Estimates, from a fitted model

For each compound: ML-estimated formation enthalpy [eV per atom]; ML-estimated Debye temperature [K]; ML-estimated incompressibility [GPa]; ML-estimated linear thermal expansion coefficient [10⁻⁶ K⁻¹]; ML-estimated thermal conductivity [W/(m K)]
Ba2Ti6Sn3W2O26 -2.80 449 120 6.8 1.90
Zr0.2Nb0.8H1.5 -0.36 466 150 9.1 21.7
RbBeCl3 -2.01 185 14 36.8 0.95
YP5 -0.64 410 65 8.8 5.0
Sr2La3I13 -1.79 138 22 28.0 0.473
TlCd3Sb2Br3 -0.57 136 25 21.6 0.60
Ni6Sb5 -0.31 310 120 13.4 28.6
Sn0.9Si0.1O2 -2.06 562 220 4.5 31.4
VI5 -0.35 102 10 32.9 0.68
SmNiAsO -1.96 275 100 13.6 3.49
Si4O -0.60 506 71 5.5 12.2
Er2Lu3Ga2Rh3 -0.85 210 100 11.8 13.5
Tl2CoSnSe4 -0.42 154 27 11.6 0.54
Na2O7Mo2 -2.10 336 42 20.9 2.18
Hf4Ag2GeB4 -0.74 414 170 8.5 22.9
RbBrO2F2 (Pca21, no. 29) -1.15 182 15 51.6 0.68
Y5LiO8 -3.70 479 130 10.4 3.22
Co3PN -0.31 426 220 10.7 8.7
TiNi2 -0.37 440 180 11.4 14.5
NCl3 0.09 160 6.8 36.9 1.58
Sc2GePd2 -0.97 292 120 13.4 15.5
Li5Ge3 -0.33 388 39 26.3 13.4
Na4MnO3 -1.66 403 54 20.7 3.62
Ga11O3 -0.63 281 66 14.4 14.6